Learned estimates of DFT results for real and hypothetical materials

- Ca2LaMoO5N (#4): ML-r²SCAN conduction-band effective mass 4.0 mₑ
- Rb3Tl3HgF8 (R-3m): ML-r²SCAN conduction-band effective mass 0.88 mₑ
- Mg2AuInS4 (#121): ML-r2SCAN, without spin-orbit coupling, over all directions conduction-band effective mass 0.213 mₑ
- FeInBr3 (#62): ML-r2SCAN+U+rVV10 conduction-band effective mass 3.3 mₑ